- tetragonal HfMn2Se4 (P4122, #91), neutral selenium-site vacancy, Se-rich limit: ML-r²SCAN E_f 3.30 eV
- monoclinic C14H8N2 (P21/c, #14), neutral nitrogen-site vacancy, N-rich limit: ML-r2SCAN+D4 E_f 1.99 eV
- triclinic MnSb2TeO7 (P-1, #2), neutral antimony-site vacancy, Sb-rich limit: ML-r2SCAN+U E_f 4.40 eV
- orthorhombic Cr4GaSb5 (Imm2, #44), neutral antimony-site vacancy, Sb-rich limit: ML-r2SCAN+rVV10 E_f 2.02 eV